# Predictions of a model fitted to DFT for materials that may not exist

Compound	Space group	Case	Functional	Remark	Result
cubic Ga3 In1	Pm-3m, no. 221	-	ML-r2SCAN	-	lowest plasmon energy 12.9 eV
tetragonal Ca2 Mg1 P3 Rh4	P-4m2, no. 115	-	ML-r2SCAN	-	absorption cross section per particle volume (C_abs/V) for a small sphere immersed in water, 400 to 700 nm 20.2 μm²/μm³
Ca2AgSb2	C2/m	-	ML-r2SCAN+rVV10	-	interband contribution to ε2 at 2 eV 14.5
amorphous Ge45As27Se28	-	-	ML-r2SCAN+rVV10	a learned potential made the glass	mean coordination 3.2
monoclinic Ag6 Al3 Cu3 Ni7 Pr2	P2/m, no. 10	-	ML-r2SCAN	-	plasmonic quality factor −ε1/ε2 at 633 nm 0.41
Sc6TaAg5	Immm	-	ML-r2SCAN	-	lowest principal unscreened plasma frequency 2.67 eV
trigonal F3 Lu1	P-3c1, no. 165	-	ML-GW (G0W0 from r2SCAN)	-	estimated band gap including spin-orbit coupling 8.94 eV
tetragonal Ge16 In21 Ir8 W3	I4/mmm, no. 139	-	ML-r2SCAN	-	ρλ product along the least favorable axis 56 ×10⁻¹⁶ Ω m²
delafossite PtCoO2(0001) covered by orthorhombic PdGe(101)	-	-	ML-r2SCAN+rVV10	-	Φ(PdGe) − Φ(PtCoO2) -0.37 eV
tetragonal In2 La12 Mo42 Sb5 Ta3	P4mm, no. 99	-	ML-r2SCAN	-	DOS at EF 0.530 per eV per atom
rhombohedral Ca3 N8 Ta3 Y1	R-3m, no. 166	-	ML-r2SCAN	-	vt 4.19 km s⁻¹
monoclinic Ba2 Te4 Zr1	P21/m, no. 11	-	ML-r2SCAN+rVV10	-	vibrational Helmholtz energy A_vib at 1000 K -568 meV/atom
Zr5Pb3Ir	P63/mcm	-	ML-r2SCAN	-	lowest principal unscreened plasma frequency 1.92 eV
monoclinic Mg1 Mn1 O6 Pr2	C2/m, no. 12	-	ML-r2SCAN+U	-	elastic constant C12 92 GPa
Rh2VSi	P4/mmm	-	ML-r2SCAN	-	elastic constant C33 380 GPa
orthorhombic Ce1 Cu1 Rh1	Pnma, no. 62	-	ML-r2SCAN	-	cohesive energy 4.94 eV atom⁻¹
monoclinic S3 Sb1 Y1	P21/m, no. 11	-	ML-r2SCAN+rVV10	-	estimated volume deformation potential of the band gap aV 1.89 eV
tetragonal Co1 Ga4 Si1 Ti1	P4/mmm, no. 123	-	ML-r2SCAN	-	electron spin polarisation at εF 2 %
rhombohedral Cr1 Ge1 Sr2	R3m, no. 160	-	ML-r2SCAN+rVV10	-	vt 1.84 km s⁻¹
monoclinic Cr3 O12 Sc2	C2/c, no. 15	-	ML-r2SCAN	-	estimated volume deformation potential of the band gap aV -0.63 eV
rhombohedral Ga3 Pd2 Sr1	R3m, no. 160	-	ML-r2SCAN	-	interband contribution to ε2 at 1.5 eV 20.5
NaCoW2O8	P2/c	-	ML-HSE06	-	linear birefringence 0.239
Cs7V7Te49P14S	P21	at 300 K	ML-r2SCAN	-	% of heat-carrying phonon scattering from 4ph processes 13.2
amorphous Nb60Ni34Y6 oxide	-	-	ML-r2SCAN+rVV10	a learned potential made the glass	average bond length 2.007 Å